Estimated by a model fitted to DFT

We ran ML-estimated HSE06 on a complex of Ga on the C sublattice and Pt on the Si sublattice at nearest-neighbour separation in 4H-SiC and found that its energy gain upon Ga_C(+1) + Pt_Si(+1) → Ga_C–Pt_Si(+2) is 1.45 eV. When the N_Si-Cu_i complex in diamond cubic Si in Fd-3m is calculated with surrogate HSE06, the binding energy for N_Si(-1) + Cu_i(+1) → N_Si–Cu_i(0) is 1.51 eV. When P on Ge's site next to interstitial Ni in diamond-cubic Ge is calculated with ML-predicted HSE06, the Fermi-level-dependent binding energy at the valence band's top is 0.02 eV. When Be on the Hf site paired with In on the Hf site in baddeleyite-type HfO2 is calculated with ML-predicted HSE06, the fixed-charge binding energy (q = -3) is -0.15 eV. We ran estimated HSE06 on a vacancy of Zr next to a vacancy of Zr in monoclinic ZrO2 and found that its binding energy (positive if they attract) (v_Zr(-4) + v_Zr(-4) → v_Zr–v_Zr(-8)) is -1.56 eV. We ran estimated HSE06 on the Mn_Al-Ti_Al complex in wurtzite AlN and found that its binding energy for all-neutral constituents is 2.04 eV.